Compound	Space group	Case	Theory	Remark	Formation energy (EF = Eg/2) [eV]
AgZn2InS4	I-42m	Sn on In's site, in the growth that favours it most	ML-r2SCAN with HSE06 band edges	further charges may be stable	0.34